compound, symmetry, theory, remark, result
TlPu2Br6, P-31m, ML-r2SCAN+U, -, formation enthalpy -1.74 eV atom⁻¹
interface between Co(0001) and ruthenium diboride-structured OsB2(210), -, ML-r2SCAN+rVV10, this method failed a lab check, W_sep 3.75 J/m2